A fitted model's guesses for known or invented materials

* rhombohedral Y₃CdNa₃O₇ (space group #146): ML-DFT-HSE06 predicted band gap 4.63 eV
* orthorhombic PdMgCsF₆ (space group #74): ML-DD-r2SCANH with spin-orbit coupling predicted band gap 4.63 eV
* PbYbInSe3 (space group Cmcm): ML-DFT-HSE06 predicted band gap 0.48 eV
* rhombohedral Sr₆BiAlB₆O₁₈ (space group #148): ML-DFT-HSE06 predicted band gap 5.49 eV
* monoclinic TaMn₂Te₆ (space group #12): ML-DFT-HSE06 predicted band gap 0.00 eV
* tetragonal Fe₂GaAlSr₂O₈ (space group #82): ML-DFT-HSE06 predicted band gap 4.48 eV
* monoclinic AlLiSi₂As₄ (space group #7): ML-DFT-HSE06 predicted band gap 1.77 eV
* monoclinic NpMg₅N₅ (space group #12): ML-DFT-HSE06 predicted band gap 1.46 eV
* Ag2MgCrF7 (space group Imma): ML-DFT-HSE06 predicted band gap 3.94 eV
* hexagonal C₄Br₄ClF₃ (space group #174): ML-DD-r2SCANH with spin-orbit coupling predicted band gap 6.86 eV
* tetragonal Zn₉Te₇S₂ (space group #115): ML-DFT-HSE06 predicted band gap 1.84 eV
* orthorhombic Zr₂Hf₃N₁₀O₃₅ (space group #31): ML-G0W0 with spin-orbit coupling predicted band gap 6.77 eV
* triclinic C₇H₈AlClN₂O (space group #2): ML-DFT-HSE06 predicted band gap 3.94 eV
* orthorhombic BeMg₂S₃ (space group #44): ML-DFT-HSE06 predicted band gap 4.19 eV
* tetragonal Ti₃ZrN₃ (space group #115): ML-DFT-HSE06 predicted band gap 0.00 eV
* triclinic Sc₂SiO₅ (scandium oxyorthosilicate) (space group #2): ML-DD-RSH-CAM with spin-orbit coupling predicted band gap 7.92 eV
* K5LaBi4S10 (space group P31m): ML-DFT-HSE06 predicted band gap 2.43 eV
* tetragonal KTlC₄O₄ (space group #88): ML-DD-RSH-CAM with spin-orbit coupling predicted band gap 6.55 eV
* tetragonal Ca₄As₂O (space group #98): ML-DFT-HSE06 predicted band gap 2.07 eV
* Na2Zr7N10 (space group C2/m): ML-G0W0 with spin-orbit coupling predicted band gap 2.11 eV
* monoclinic PuSc₂Cs₃O₉ (space group #12): ML-DFT-HSE06 predicted band gap 2.67 eV
* CeAm2Po4 (space group P-3): ML-DFT-HSE06 predicted band gap 0.10 eV
* triclinic CuP₆Cl₂ (space group #2): ML-DFT-HSE06 predicted band gap 2.10 eV
* trigonal HfGa₂ZnS₆ (space group #164): ML-DD-r2SCANH with spin-orbit coupling predicted band gap 1.74 eV
* triclinic Al₁₂CuAg₁₁Se₁₂S₁₂ (space group #1): ML-HSEsol predicted band gap 2.55 eV
* monoclinic Mo₁₂H₁₄BrNO₂ (space group #4): ML-DFT-HSE06 predicted band gap 1.41 eV
* monoclinic Ti₃CO₈ (space group #13): ML-DFT-HSE06 predicted band gap 3.59 eV
* monoclinic C₁₀H₁₆N₁₀S₂Zn (space group #15): ML-GW (G₀W₀@r2SCAN) predicted band gap 6.88 eV
* AgAt (space group F-43m): ML-DFT-HSE06 predicted band gap 1.32 eV
* MgCd2O3 (space group P-1): ML-HSE06+D3 predicted band gap 2.07 eV
* cubic BeS (beryllium sulphide) (space group #216): ML-HSE06+D3 predicted band gap 4.08 eV
* orthorhombic CuTlO (space group #63): ML-DFT-HSE06 predicted band gap 1.22 eV